Surrogate-model predictions

ML-predicted HSE06 gives Mg on Hf's site next to interstitial Na in monoclinic HfO2 a binding energy (positive if they attract) (Mg_Hf(-2) + Na_i(+1) → Mg_Hf–Na_i(-1)) of 1.23 eV.